Approximate values from a learned model for real and hypothetical materials (not simulated directly):

scandium zinc carbide (Sc₄ZnC₂) (space group #63)
functional: ML-r2SCAN meta-GGA
interband ε2 (1 eV): 16.8